Predictions of a model fitted to DFT (not calculations).

| compound | symmetry | theory | imaginary part of the interband dielectric function at 3 eV |
|---|---|---|---|
| Fe5Mn4Ga | P4/mmm, #123 | ML-r²SCAN | 16 |